Estimates from a network trained on simulations (not calculations)

GaAs0.1875Sb0.8125/AlAs0.75Sb0.25 on InP(001) by ML-HSE06 + spin-orbit coupling (remark: this method failed a lab check) => VBM of the first layer relative to the second layer 0.91 eV
In0.0625Ga0.9375P0.5625Sb0.4375/GaP on GaAs(001) by ML-HSE06 + spin-orbit coupling (remark: this method failed a lab check) => VBM of the first layer relative to the second layer 0.65 eV